Calculated results with some random noise added

approximate HSE06 gives Nb at a site normally held by Hf and the Si_Hf substitutional defect on neighbouring sites in monoclinic HfO2 in P21/c (remark: some electrons of Si_Hf(-2) may be the host's own) a binding energy for E_F pinned at the conduction band's bottom of -0.25 eV.